These calculated values have been blurred a little, so none is exact

approximate HSE06 gives the Na_i defect in the first coordination shell of a single Zn atom replacing Si in diamond cubic Si (Fd-3m) an energy gain upon Zn_Si(-2) + Na_i(+1) → Zn_Si–Na_i(-1) of 0.92 eV.
approximate HSE06 gives the Si_C-C_i pair in cubic diamond (C) a binding energy (positive if they attract) (Si_C(0) + C_i(+1) → Si_C–C_i(+1)) of 1.04 eV.
approximate HSE06 gives the C interstitial in the first coordination shell of a single As atom replacing Si in 4H-SiC an energy released by the reaction As_Si(+1) + C_i(0) → As_Si–C_i(+1) of 0.19 eV.
approximate HSE06 gives one O atom in an interstitial position adjacent to one Ge atom in place of a host Al atom in α-Al2O3 a charge-conserving binding energy for Ge_Al(+1) + O_i(0) → Ge_Al–O_i(+1) of -0.21 eV.
approximate HSE06 gives a nearest-neighbor pair of Si at a N site and C in place of one N atom in beta-Si3N4 (P63/m) a fixed-charge binding energy for C_N(-1) + Si_N(+1) → C_N–Si_N(0) of 2.28 eV.
approximate HSE06 gives substitutional N on the O site and Al on the In sublattice on neighbouring sites in bixbyite In2O3 (Ia-3) (remark: the host may rearrange around Al_In–N_O(+3)) an association energy for Al_In(0) + N_O(+3) → Al_In–N_O(+3) of 0.49 eV.
approximate HSE06 gives the 1NN complex of Zr substituting for Ga with Ca at a site normally held by Ga in β-Ga2O3 a complex binding energy for total charge 0 of 0.47 eV.
approximate HSE06 predicts that a Sn_Ga substitution beside substitutional As on the N sublattice in wurtzite GaN has a binding energy (positive if they attract) (Fermi level at the conduction band's bottom) of -0.5 eV.
approximate HSE06 predicts that a nearest-neighbor pair of aluminum on the hafnium site and aluminum at a hafnium site in monoclinic HfO2 (P21/c) has a neutral binding energy of 2.05 eV.
approximate HSE06 predicts that C on O's site next to Ga on Si's site in α-quartz SiO2 (remark: C_O–Ga_Si can rearrange into a lower defect) has an energy lowering upon pairing, C_O(+1) + Ga_Si(-1) → C_O–Ga_Si(0) of 2.57 eV.
approximate HSE06 gives a Cl atom occupying a Se site paired with a vacant Zn site in zinc-blende ZnSe (remark: the host may rearrange around Cl_Se–v_Zn(+1)) a binding energy of the complex formed via Cl_Se(+1) + v_Zn(0) → Cl_Se–v_Zn(+1) of 0.62 eV.
approximate HSE06 predicts that B occupying one Al site with the Sc-on-Al substitution as its nearest neighbour in wurtzite AlN has a binding energy with pair and constituents neutral of 0.27 eV.
approximate HSE06 gives a complex of Al at a site normally held by Ge and the N-on-O substitution at nearest-neighbour separation in quartz-type GeO2 (remark: Al_Ge–N_O(+2) has rearranged away from the named sites; the host may rearrange around Al_Ge–N_O(+2); the host may rearrange around N_O(+2)) a binding energy of the +2 complex of 2.3 eV.
approximate HSE06 predicts that Li in place of one Zn atom paired with Si at a Ga site in InGaZnO4 (P2/m) (an ordered alloy) has a binding energy for Li_Zn(0) + Si_Ga(+1) → Li_Zn–Si_Ga(+1) of 0.25 eV.
approximate HSE06 gives substitutional Nb on the Ti site adjacent to a vacancy left by a missing Ti atom in anatase TiO2 (I41/amd) (remark: the host may rearrange around Nb_Ti–v_Ti(+2); the host may rearrange around v_Ti(0)) a binding energy (positive if they attract) (Fermi level at the host's own trapped hole's level) of 0.45 eV.
approximate HSE06 gives silver at a zinc site next to fluorine at an oxygen site in wurtzite ZnO a binding energy for E_F pinned at the valence band's top of 0.34 eV.
approximate HSE06 gives tin on the gallium site beside beryllium in place of one gallium atom in zinc-blende GaAs (F-43m) a pair binding energy for a Fermi level at mid-gap of 0.34 eV.
approximate HSE06 predicts that Be on Ga's site next to Te on As's site in In0.5Ga0.5As, with In and Ga in alternate (001) planes (the real alloy is mostly random) has a binding energy for E_F pinned at the valence band's top of 0.29 eV.
approximate HSE06 predicts that In on Sn's site next to In on Sn's site in alpha-SnO (P4/nmm) has a neutral binding energy of 0.58 eV.
approximate HSE06 predicts that the first-neighbour pair formed by a single La atom replacing Zr and substitutional P on the Si site in zircon, ZrSiO4 has a fixed-charge binding energy (q = -2) of 0.39 eV.